{"formula": "monoclinic Ir6GaSr3Ba5N7", "sg": "#12", "xc": "ML-r²SCAN", "estimated band gap [eV]": 0.00}
{"formula": "a-Ho0.8Sc0.2O1.5 in contact with gallium nitride", "xc": "ML-r2SCAN with hybrid band edges", "remark": "a learned potential made the glass; this method failed a lab check; 4f levels left out", "electron barrier [eV]": 1.38}
{"formula": "monolayer ZrNCl on Cu(100)", "xc": "ML-r2SCAN+rVV10 with HSE06 band edges", "remark": "this method failed a lab check", "electron barrier [eV]": 0.12}
{"formula": "triclinic AsHSeS", "sg": "#1", "xc": "ML-r2SCAN+rVV10", "mean electron effective mass [m_e]": 0.66}